These calculated values have been blurred a little, so none is exact

{"formula": "bulk 2H-WSe2", "case": "O on Se's site next to interstitial H", "xc": "approximate HSE06", "ε(0/-1) − E_V [eV]": 1.78}
{"formula": "Hf0.5Zr0.5O2 in hafnia's polar orthorhombic form, with Hf and Zr in alternate (001) planes", "case": "C_O substitutional defect with C substituting for O as its nearest neighbour", "xc": "approximate HSE06", "remark": "a level of C_O–C_O may be missing", "transition level above valence band (+2/0) [eV]": 3.57}
{"formula": "wurtzite AlN", "sg": "P63mc", "case": "C_N-Y_Al complex", "xc": "approximate HSE06", "remark": "C_N–Y_Al(+4) may not be converged", "thermodynamic +4/+3 level above the valence band [eV]": 0.42}
{"formula": "monoclinic HfO2", "sg": "P21/c", "case": "oxygen vacancy", "xc": "approximate HSE06", "+2/+1 ionization level above the VBM [eV]": 3.67}
{"formula": "θ-Al2O3", "sg": "C2/m", "case": "complex of Si replacing an Al atom and the Al vacancy", "xc": "approximate HSE06", "remark": "the host may rearrange around Si_Al–v_Al(-1)", "transition level above valence band (-1/-2) [eV]": 1.88}
{"formula": "hexagonal La2O3", "sg": "P-3m1", "case": "Ge on La's site next to N on O's site", "xc": "approximate HSE06", "remark": "Ge_La–N_O(+5) may not be converged", "(+5/+3) level measured from the valence band maximum [eV]": 1.36}
{"formula": "monoclinic ZrO2", "sg": "P21/c", "case": "V_O defect directly beside interstitial H", "xc": "approximate HSE06", "remark": "the atom fills the vacancy", "+1/0 level, VBM-referenced [eV]": 4.95}
{"formula": "c-Si", "case": "nearest-neighbour configuration of the Al-on-Si substitution and Au substituting for Si", "xc": "approximate HSE06", "thermodynamic charge transition level (-1/-2) from the valence band [eV]": 0.62}
{"formula": "beta-Ga2O3", "case": "vacancy left by a missing Ga atom paired with Ca at a site normally held by Ga at nearest-neighbour distance", "xc": "approximate HSE06", "remark": "Ca_Ga–v_Ga(-3) may not be converged; Ca_Ga–v_Ga(-4) may not be converged; Ca_Ga–v_Ga can rearrange into a lower defect", "-3/-4 thermodynamic level (from VBM) [eV]": 2.3}
{"formula": "crystalline InGaZnO4, with Ga and Zn ordered in rows", "case": "W substituting for In next to Zn on the Ga site", "xc": "approximate HSE06", "E(+2/+1) − E_VBM [eV]": 2.49}
{"formula": "zinc-blende SiGe", "sg": "F-43m", "case": "1NN complex of the V_Ge defect with C occupying one Si site, an ordered alloy", "xc": "approximate HSE06", "remark": "C_Si–v_Ge(-1) can rearrange into a lower defect; C_Si–v_Ge(-2) can rearrange into a lower defect", "-1/-2 ionization level above the VBM [eV]": 1.33}
{"formula": "4H-SiC", "case": "Ti_Si-C_i pair", "xc": "approximate HSE06", "thermodynamic charge transition level (+2/0) from the valence band [eV]": 0.75}
{"formula": "wurtzite GaN", "case": "Ca substituting for Ga next to Mg on the Ga site", "xc": "approximate HSE06", "energy of the -1/-2 transition above the valence band top [eV]": 0.91}
{"formula": "ZnTe", "sg": "F-43m", "case": "V_Zn defect and N occupying one Te site on neighbouring sites", "xc": "approximate HSE06", "remark": "N_Te–v_Zn(+1) can rearrange into a lower defect; the host may rearrange around N_Te–v_Zn(+1); N_Te–v_Zn can rearrange into a lower defect", "transition level above valence band (+1/0) [eV]": 0.08}
{"formula": "quartz-type GeO2", "case": "nearest-neighbor pair of Y substituting for Ge and Si in place of one Ge atom", "xc": "approximate HSE06", "remark": "Si_Ge–Y_Ge can rearrange into a lower defect; the host may rearrange around Si_Ge–Y_Ge(+1)", "position of the +1/0 level above the VBM [eV]": 1.97}
{"formula": "C", "sg": "Fd-3m", "case": "Al_C-Al_C pair", "xc": "approximate HSE06", "transition level above valence band (0/-1) [eV]": 4}